Estimates, from a fitted model

# ML-estimated ΔH_f [eV/atom]; ML-estimated coefficient of linear thermal expansion [10⁻⁶/K]; ML-estimated Debye temperature Θ_D [K]; ML-estimated average volume per atom [Å³]
C<sub>7</sub>Ru<sub>3</sub>: 0.29 4.9 667 9.49
PdZn<sub>2</sub>: -0.45 16.2 291 14.93
ZnCs₂I₄: -1.40 37.0 95.2 47.1
Na<sub>2</sub>Li<sub>2</sub>SeO<sub>5</sub> (P2<sub>1</sub>, No. 4): -1.82 25.6 438 12.01
LuIr<sub>2</sub>In: -0.63 9.6 252 17.52
AsF3 (P212121): -2.19 36.3 181 16.48
Cs<sub>2</sub>SnI<sub>3.98</sub>Cl<sub>2.02</sub>: -1.27 40.7 105 40.1
Sm2Cd: -0.27 14.1 181 29.2
Zr<sub>54</sub>N<sub>17</sub>: -1.05 7.2 333 18.19
AlBrTe: -0.94 22.4 145 32.5
HgSe<sub>0.94</sub>S<sub>0.06</sub>: -0.23 7.1 145 27.8
Si<sub>4</sub>N<sub>17</sub>: 0.06 21.3 438 14.20
Mn<sub>0.976</sub>Sn<sub>0.024</sub>: -0.06 21.2 412 12.57
FeCd<sub>2</sub>Br<sub>6</sub>: -0.96 22.6 148 28.1
Cu0.92Co2.07Se0.32S3.68: -0.50 10.1 361 15.21
Mo2.3Pt0.7 (Immm): -0.12 7.1 356 15.42